Estimates, from a fitted model

Columns: ML-estimated heat of formation [eV/atom]; ML-estimated highest Γ-point phonon frequency [cm⁻¹]
CoI3 -0.26, 220
Mn5V -0.13, 320
Zn₀.₇Ca₀.₃O -2.22, 600
HfCu2Sn -0.32, 180
SmSCl -2.50, 310
AlPd₃ -0.67, 270
K₄Rb₂Mn₂S₅ -1.33, 320
GaO₂ -1.75, 870
cubic Mn₁.₈Al₀.₂O (Pn3̄m) -1.34, 570
CsScO₂ -2.98, 640
Tm₂Te₃O₁₂ -2.00, 840
Pd₀.₈₃Rh₀.₁₇ 0.02, 220
AsCl₅ -0.59, 470
K₂AgCl₃ -1.74, 170
CoB₂O₄ -2.35, 1200
Ta₃Co -0.13, 290
SbBrS2Cl6 -0.51, 500
orthorhombic CsAuO₂ (Pmmm) -0.90, 660
Cs₂FeBr₆ -1.34, 240
TiVAg₈O₁₁ -0.96, 760
Ag₆Te₁₀O₃₃ -0.92, 770
Nb5P3 -0.93, 450
BrSbTe -0.33, 190
Ho₅Ga₃ -0.61, 190